ML estimates for possibly hypothetical materials (not first-principles results)

[ML-RPBE] La2YCo2 [C2/c], (11-1) surface: adsorption energy of CO by RPBE = -2.24 eV
[ML-r²SCAN] Au8In4Co(411) surface [I4/mmm, tetragonal]: adsorption energy of O by r2SCAN = 1.05 eV
[ML-RPBE] Ta4CO(01-12) surface [P-3m1, trigonal]: adsorption energy of S by RPBE = -3.17 eV
[an ML model of the study of adsorption in HSE06 (starting from r2SCAN's structures)] Hf2ReGa [Fm-3m], (111) surface: adsorption energy of O by HSE06 = -2.45 eV